* BaF2 (Pmma): ML-hybrid DFT (HSE06) high-frequency dielectric constant ε$_{∞}$ 2.30
* monoclinic ordered PbHf$_{0.75}$Ti$_{0.25}$O$_{3}$ (Cm, no. 8): ML-DFT (r2SCAN) high-frequency dielectric constant ε$_{∞}$ 5.58
* trigonal Tb$_{2}$O$_{2}$(CN$_{2}$) (P$\bar{3}$m1, no. 164): ML-DFT (r2SCAN) high-frequency dielectric constant ε$_{∞}$ (r2SCAN) 3.85
* NaAgWO4 (Pnma): ML-hybrid DFT (HSE06) high-frequency dielectric constant ε$_{∞}$ 3.29